NaBiTi2O6 (space group Pmc21) by ML-DFT-HSE06 → electronic permittivity 5.20
Ga2Al (space group Cmmm) by ML-DFT-r2SCAN → shear modulus 14.0 GPa
AlSb (space group F-43m), Al and Sb on each other's sites, charge: 0 by ML-r2SCAN+rVV10 → energy to exchange two nearby atoms 2.85 eV
HfSi/CdSe (0001) interface by ML-DFT-r2SCAN → interface energy 0.08 J/m²
cubic RbF (100) contacted by hexagonal LaCu2 (0001) by ML-r2SCAN+rVV10 with HSE06 band edges (remark: this method failed a lab check) → electron barrier 1.83 eV
junction between SrTiO3 and La0.5Y0.5Al0.25Sc0.75O3, pseudomorphic on SrTiO3(001) by an ML model of a dielectric-dependent hybrid with spin–orbit coupling (remark: this method failed a lab check) → electron barrier from the first layer into the second 2.76 eV
Y/c-BN (110) interface by ML-r2SCAN with HSE06 band edges (remark: this method failed a lab check) → electron barrier 2.96 eV
two-layer LaSe3 by ML-r2SCAN+rVV10 (remark: this method failed a lab check) → work of separation 0.343 J/m²
Th3Sc2Cu2Ag2S11 (space group P2/c) by ML-DFT-HSE06 → predicted band gap 2.15 eV
TlRa4InV2O12 (space group P4/m) by ML-DFT-r2SCAN → energy of formation -2.54 eV/atom
Rb6HBr3F2 (space group P2/m) by ML-r2SCAN+rVV10 → mean electron mass 0.71 m_e
a-Te51Sb17Se14Ge10As8 by ML-r2SCAN+D3 (remark: a learned potential made the glass) → predicted gap without tail states 1.07 eV
Fm-3m CaS(100) on Cmc21 Si2N2O(110) by ML-r2SCAN+rVV10 (remark: this method failed a lab check) → work of separation 1.20 J/m²
Ca5Zn6Cu4B4Ir4 (space group Cm), (31-2) face by an ML model of the study of adsorption in HSE06 (starting from r2SCAN's structures) → adsorption energy of H by HSE06 -0.76 eV
Sb (0001)/Ti2N (111) stack by ML-r2SCAN+rVV10 (remark: this method failed a lab check) → work of separation 1.31 J/m²
NiAl (110)/Pd2Si (0001) stack by ML-r2SCAN+rVV10 (remark: this method failed a lab check) → work of separation 2.87 J/m²
Sc3Ag6Zr5 (space group Immm) by ML-DFT-r2SCAN → energy of formation -0.09 eV/atom
amorphous Al13S14Te73 by ML-r2SCAN+D3 (remark: a learned potential made the glass) → formation energy -0.10 eV/atom
Sc2Mg2O (space group Fd-3m) by ML-r2SCAN+rVV10 → plasma frequency 2.59 eV
BaGdPt4 (space group F-43m), (211) face by ML-DFT-r2SCAN → surface energy 1.18 J/m2
amorphous Si49Ni30Al17Sc4 oxynitride with 17% N by an ML model of a learned potential → density 2.94 g/cm³
LiMnO(AsO4) (space group P-1), (201) face by an ML model of the study of adsorption in HSE06 (starting from r2SCAN's structures) → adsorption energy of H2O by HSE06 -1.12 eV
Co (0001)/Si-terminated Ti3SiC2 (0001) stack by ML-r2SCAN+rVV10 (remark: this method failed a lab check) → work of separation 4.15 J/m²
Rb3Pa2PuTe6 (space group C2/m) by ML-DFT-HSE06 → predicted band gap 0.10 eV
rhombohedral Sb2TeSe2 (0001) contacted by tetragonal TiSb2 (101) by ML-r2SCAN+rVV10 with HSE06 band edges (remark: this method failed a lab check) → electron barrier -0.20 eV
HfRh/AlP (001) interface by ML-r2SCAN with HSE06 band edges (remark: this method failed a lab check) → electron barrier 0.56 eV
Fe3Pd5 (space group Cmmm), (221) face by ML-DFT-r2SCAN → work function 4.74 eV
RbNaTl2O2 (space group Cm) by ML-DFT-r2SCAN → mean electron mass 0.49 m_e
Zn3Ga2Mo2C3N10 (space group Pc) by ML-DFT-r2SCAN → mean linear thermal expansion at 300 K 3.9 ppm/K
K2ThCl6 (space group P21/c) by ML-r2SCAN+rVV10 → hole mass 8.7 m_e
junction between GaP0.375Sb0.625 and In0.25Al0.75P, pseudomorphic on GaAs(001) by ML-HSE06 with spin–orbit coupling (remark: this method failed a lab check) → hole barrier from the first layer into the second 1.49 eV
HoSBr (space group Pmmn), (001) face by ML-r2SCAN+rVV10 (remark: 4f levels left out) → ionization energy 7.14 eV